Estimates for ideal, clean interfaces

We ran estimated r2SCAN+rVV10 on LaYO3 (100) with a BaMgF4 (010) overlayer and found that its work of separation W_sep is 1 J m⁻². When BiGaO3 (001) with a CdP2 (100) overlayer is calculated with estimated r2SCAN+rVV10, the work of separation W_sep is 0.92 J m⁻².